Predictions of a model fitted to DFT

Calculations on a SmRh(100)/ScPdSb(110) Schottky contact with ML-r²SCAN+rVV10 with HSE06 band edges (remark: this method failed a lab check; 4f levels left out) yield an n-SBH of 0.54 eV.
With ML-DFT-r2SCAN, we obtain for Ca2YTcO6 (#14) a ΔHf of -2.88 eV atom⁻¹.